Surrogate-model predictions

Formula	Space group	System	Functional	Result
AlN	-	Ge-for-Al substitution complexed with a La-for-Al substitution	ML-HSE	binding energy Eb (Ge(Al)⁺ + La(Al)⁰ -> (Ge(Al)–La(Al))⁺, positive means attraction) 0.13 eV
monoclinic ZrO2	P21/c	interstitial Fe next to interstitial O	surrogate HSE	binding energy Eb (Fe(i)⁰ + O(i)²⁻ -> (Fe(i)–O(i))²⁻, positive means attraction) 0.3 eV
anatase TiO2	I41/amd	F on O's site next to interstitial Ni	ML-HSE	binding energy Eb (F(O)⁺ + Ni(i)⁰ -> (F(O)–Ni(i))⁺, positive means attraction) 0.07 eV
alpha-Al2O3	R-3c, #167	Nb-for-Al substitution complexed with a Ti-for-Al substitution	estimated HSE	binding energy Eb (Nb(Al)⁰ + Ti(Al)⁰ -> (Nb(Al)–Ti(Al))⁰, positive means attraction) 0.59 eV
4H-CSi	-	N-for-C substitution complexed with a Sn-for-C substitution	ML-estimated HSE	binding energy Eb (N(C)⁺ + Sn(C)⁰ -> (N(C)–Sn(C))⁺, positive means attraction) 0.27 eV
zinc-blende GaAs	F-43m	Na on Ga's site next to interstitial N	ML-HSE	binding energy Eb (Na(Ga)⁻ + N(i)⁺ -> (Na(Ga)–N(i))⁰, positive means attraction) 1.1 eV
molybdenite (MoS2)	P6_3/mmc, #194	In-for-Mo substitution complexed with a vacancy on the S sublattice	ML-HSE	binding energy Eb (In(Mo)⁻ + V(S)⁰ + h⁺ -> (In(Mo)–V(S))⁰, positive means attraction) 0.65 eV
HfO2	Pca2_1, #29	Lu-for-Hf substitution complexed with a Co interstitial	estimated HSE	binding energy Eb (neutral pair from neutral constituents, positive means attraction) 4.18 eV
alpha-quartz O2Si	P3_221, #154	Li-for-Si substitution complexed with a S-for-O substitution	surrogate HSE	binding energy Eb (Li(Si)⁻ + S(O)⁰ -> (Li(Si)–S(O))⁻, positive means attraction) 4.26 eV
GaN	-	La-for-Ga substitution complexed with a Sc-for-Ga substitution	ML-predicted HSE	binding energy Eb (La(Ga)⁰ + Sc(Ga)⁰ -> (La(Ga)–Sc(Ga))⁰, positive means attraction) 0.03 eV
β-Ga2O3	-	Hf-for-Ga substitution complexed with a Si-for-Ga substitution	ML-predicted HSE	binding energy Eb (Hf(Ga)⁺ + Si(Ga)⁺ -> (Hf(Ga)–Si(Ga))²⁺, positive means attraction) -0.28 eV
rhombohedral AlLaO3	R-3c, #167	vacancy on the La sublattice complexed with a Cr interstitial	estimated HSE	binding energy Eb (V(La)³⁻ + Cr(i)³⁺ -> (V(La)–Cr(i))⁰, positive means attraction) 3.66 eV